monoclinic CaLa2ZrSe6 (Cm, No. 8) / ML-r2SCAN+rVV10 and r2SCAN / largest thickness coupling k2 1.83 %
monoclinic MnAlGeO5 (P2_1/c, No. 14) / ML-HSE06 hybrid DFT / largest atomic moment 3.32 μB
VCrP4 (P2) / ML-r2SCAN meta-GGA / rms Fermi velocity 1.81 ×10⁵ m/s
Ba6Pr3In3Te10S5 (Pm) / ML-r2SCAN meta-GGA / largest harvesting figure 0.31 GPa